Neural-network predictions.

We ran ML-r2SCAN shifted to the HSE06 gap on Al1 O6 Pt1 Ta1 (P4_2nm) and found that its direct optical absorption onset E_onset at 10 μm⁻¹ is 4.10 eV. When Mg1 Pd1 Pt1 (Pnma) is calculated with ML-DFT-r2SCAN, the ε_2 at 0.75 eV excluding the intraband (Drude) term is 50.0.